## Sc3InFeAgSe8 [P4/mbm]
ML-r²SCAN and r²SCAN+rVV10 results
static ε$_{r}$: 18.5

## CaCdSe$_{2}$ [P2$_{1}$/m, monoclinic]
ML-HSE06 hybrid DFT results
optical dielectric constant: 6.42

## interface between Re (0001) and Hf-terminated SrHfO$_{3}$ (101) (orthorhombic perovskite type)
ML-r²SCAN+rVV10 with HSE06 band edges results
E$_{c}$ − E$_{F}$ at the interface: 2.55 eV

## Se-S glass (15 at.% S, balance Se)
ML-r²SCAN+rVV10 results
remark: a learned potential made the glass
E: 11.0 GPa